A fitted model's guesses for real and hypothetical materials (not first-principles results).

| formula | space group | case | method | remark | result |
|---|---|---|---|---|---|
| amorphous Bi80Nb12La8 oxide | - | - | ML-r2SCAN with HSE06's shift | a learned potential made the glass; this method failed a lab check | estimated E$_{Tauc}$ 3.2 eV |
| monolayer BiOBr on NbSe2 | - | - | ML-r2SCAN+rVV10 | - | work of adhesion W$_{adh}$ for rigid separation 0.2 J/m2 |
| chromic anhydride | #40 | P at the Cr position (P$_\text{Cr}$) | ML-r2SCAN+rVV10 with HSE06 band edges | further charges may be stable | (+1/0) donor level above the valence band 1.4 eV |
| BeSi$_{4}$Se$_{9}$ | #173 | temperature: 300 | ML-DFT-r2SCAN | - | average lattice thermal conductivity κ$_{L}$ at 300 K without isotope scattering (Boltzmann transport equation, r2SCAN) 2.4 W m⁻¹ K⁻¹ |
| Sr$_{8}$GaAgSe$_{7}$S | #2 | - | ML-r2SCAN+D4 | - | rigidity modulus 25 GPa |
| Pr$_{3}$As$_{2}$Se | #164 | - | ML-DFT-r2SCAN | - | formation energy from the elements -2.0 eV/atom |
| monolayer WSi2N4 on TaC(100) | - | - | ML-r2SCAN+rVV10 | - | work of adhesion W$_{adh}$ for rigid separation 0.4 J/m2 |
| Zr$_{4}$Pd$_{5}$Cu | #123 | - | ML-DFT-r2SCAN | - | formation energy from the elements -0.6 eV/atom |